Estimates from a network trained on simulations for materials that may not exist (not simulated directly).

[ML-r²SCAN+rVV10] P63/mmc CuScO2(10-10) on Fd-3m Si(100) (remark: this method failed a lab check): ideal work of separation = 1.4 J m⁻²
[ML-r²SCAN] N4NbTi3 in P3m1, (01-12) face: workfunction = 3.0 eV
[ML-r²SCAN] BaCd2O3 in Immm, (121) face, from the bulk band edges: ionization potential = 4.4 eV
[ML-r²SCAN with HSE06's shift] a-SiHfAlOx (Si:Hf:Al = 61:28:11) (remark: a learned potential made the glass; this method failed a lab check): estimated Tauc gap energy ET = 6.2 eV
[ML-r²SCAN+U] BaCr8Fe3O16 in P-4m2, 300 K: isotope-pure lattice thermal conductivity (LTC) = 9 W/(m·K)
[ML-r²SCAN+rVV10 with HSE06 band edges] SrZnO2(001)/SrSnO3(010) interface, fit 3: barrier height for holes going from the film to the substrate = 0.7 eV
[ML-HSE06] BiS3Sb in P2_1/m: formation enthalpy = -0.3 eV/atom
[ML-r²SCAN+rVV10] Se2SiSr2Te2 in P2_1/m, (001) face, from the bulk band edges: ionization potential = 3.8 eV
[ML-HSE06 + spin-orbit coupling] In0.6875Al0.3125As/GaAs0.5Sb0.5 heterojunction, coherently strained to (001)-oriented AlP0.3125Sb0.6875 (remark: this method failed a lab check): barrier height for electrons going from the first layer to the second layer = 0.2 eV
[ML-HSE06] GaHfIr2LiO13Ta2 in P2_1: estimated bandgap = 1.6 eV
[ML-HSE06] Cs5Li5Si2Ge3Se15 in I222: estimated bandgap = 2.9 eV
[ML-r²SCAN+rVV10 with HSE06 band edges] TiTc(111) contact on Bi2Te3(0001) (remark: this method failed a lab check): Schottky barrier Φn = -0.6 eV